Estimated by a model fitted to DFT

VB2(10-12) on top of Ir3Ge7(100) was studied in ML-predicted r2SCAN+rVV10, where its work of separation equals 3.2 J/m².
NbAu2(10-10) on top of SrMg2As2(10-11) was studied in ML-predicted r2SCAN+rVV10 (remark: this method failed a lab check: work of separation), where its work of separation equals 1.8 J/m².